crystal; space group; method; result
MgZnSi2As4; I-4; ML-HSE06 hybrid DFT; high-frequency dielectric constant 9.5
tetragonal BaZrSeS₂; P4/mmm; ML-r2SCAN meta-GGA; ion-clamped dielectric constant (r²SCAN) 9.2